ML estimates for known or invented materials (not first-principles results):

In0.5625Al0.4375As0.4375Sb0.5625/In0.3125Al0.6875As0.8125Sb0.1875 on In0.75Al0.25As(001); ML-HSE06 with spin–orbit coupling (remark: this method failed a lab check); ΔE_c (In0.3125Al0.6875As0.8125Sb0.1875 relative to In0.5625Al0.4375As0.4375Sb0.5625): 0.0 eV
In0.3125Al0.0625Ga0.625P/AlAs0.5P0.5 on AlP(001); ML-HSE06 with spin–orbit coupling (remark: this method failed a lab check); ΔE_c (AlAs0.5P0.5 relative to In0.3125Al0.0625Ga0.625P): -0.4 eV
In0.5625Al0.125Ga0.3125As/AlAsSb (Sb content 68.75%) heterojunction on a (001) GaSb substrate; ML-HSE06 with spin–orbit coupling (remark: this method failed a lab check); ΔE_c (AlAs0.3125Sb0.6875 relative to In0.5625Al0.125Ga0.3125As): 1.0 eV
Zn0.75Mg0.25S0.125Se0.875/Ge on In0.25Ga0.75As(001); ML-HSE06 with spin–orbit coupling (remark: this method failed a lab check); ΔE_c (Ge relative to Zn0.75Mg0.25S0.125Se0.875): -0.3 eV